Formula & Symmetry & Method & Bulk modulus of elasticity [GPa] \\
\hline
HfRuRhGa & F-43m & ML-r²SCAN & 215 \\